Estimated by a model fitted to DFT

* rutile TiO<sub>2</sub>, tantalum hopping between interstitial positions, charge state +3: ML-estimated DFT-HSE06 migration barrier 1.8 eV
* 3C-SiC, vacancy-mediated ruthenium diffusion on the silicon sublattice, charge state +2: ML-predicted DFT-r2SCAN migration barrier 6.12 eV
* bixbyite Y<sub>2</sub>O<sub>3</sub>, sulfur hopping between interstitial positions, charge state +2: estimated DFT-r2SCAN migration barrier 1.77 eV
* ZnTe [F-43m], O migration by the vacancy mechanism, zinc-blende, on Te's site, paired with a vacancy of Te, charge 0: surrogate DFT-HSE06 migration barrier 2.09 eV
* GeO2 [P3121], Mo migration by the interstitial mechanism, α-quartz, charge +4: estimated DFT-r2SCAN migration barrier 1.45 eV
* tetragonal ZrO<sub>2</sub>, vacancy-mediated nitrogen diffusion on the oxygen sublattice, charge state +1: ML-estimated DFT-r2SCAN migration barrier 1.76 eV
* orthorhombic NiSi, fluorine hopping between interstitial positions: ML-estimated DFT-r2SCAN migration barrier 0.55 eV
* Al2O3 [C2/m], As migration by the interstitial mechanism, θ-phase, charge +1: ML-predicted DFT-r2SCAN migration barrier 0.54 eV
* zinc-blende BAs, vacancy-mediated zirconium diffusion on the boron sublattice, charge state 0: estimated DFT-r2SCAN migration barrier 4.04 eV
* TaN [P-6m2], Pd migration by the vacancy mechanism, WC-type, on N's site, paired with a vacancy of N: ML-estimated DFT-r2SCAN migration barrier 4.8 eV
* CoSi2 [Fm-3m], Be migration by the vacancy mechanism, fluorite-type, on Co's site, paired with a vacancy of Co: ML-predicted DFT-r2SCAN migration barrier 2.62 eV
* bixbyite Sc<sub>2</sub>O<sub>3</sub>, platinum hopping between interstitial positions, charge state +4: ML-DFT-r2SCAN migration barrier 2.27 eV
* HfO2 [P21/c], Cd migration by the vacancy mechanism, monoclinic, on Hf's site, paired with a vacancy of Hf, charge -6: ML-DFT-HSE06 migration barrier 2.53 eV
* LaAlO3 [R-3c], Mo migration by the interstitial mechanism, rhombohedral, charge +2: ML-estimated DFT-r2SCAN migration barrier 1.6 eV
* fluorite-type CaF<sub>2</sub>, hafnium hopping between interstitial positions, charge state +1: ML-predicted DFT-r2SCAN migration barrier 1.96 eV
* bulk 2H-WSe<sub>2</sub>, germanium hopping between interstitial positions, charge state 0: estimated DFT-r2SCAN migration barrier 1.03 eV
* GaSb, gold hopping between interstitial positions, charge state +1: ML-predicted DFT-r2SCAN migration barrier 0.37 eV
* wurtzite BeO, phosphorus hopping between interstitial positions, charge state -1: ML-predicted DFT-r2SCAN migration barrier 1.52 eV
* TiSi2 [Fddd], P migration by the vacancy mechanism, C54, on Ti's site, paired with a vacancy of Ti: ML-estimated DFT-r2SCAN migration barrier 3.58 eV
* Si, vacancy-mediated zirconium diffusion on the silicon sublattice, charge state -2: ML-predicted DFT-HSE06 migration barrier 2.24 eV
* HfSiO4 [I41/amd], I migration by the interstitial mechanism, zircon-type, charge -1: surrogate DFT-HSE06 migration barrier 0.29 eV
* tetragonal SnO, cobalt hopping between interstitial positions, charge state 0: estimated DFT-HSE06 migration barrier 0.46 eV
* rhombohedral TaLiO<sub>3</sub>, beryllium hopping between interstitial positions, charge state +2: surrogate DFT-r2SCAN migration barrier 1.03 eV
* AlN, vacancy-mediated tellurium diffusion on the nitrogen sublattice, charge state 0: ML-estimated DFT-HSE06 migration barrier 5.05 eV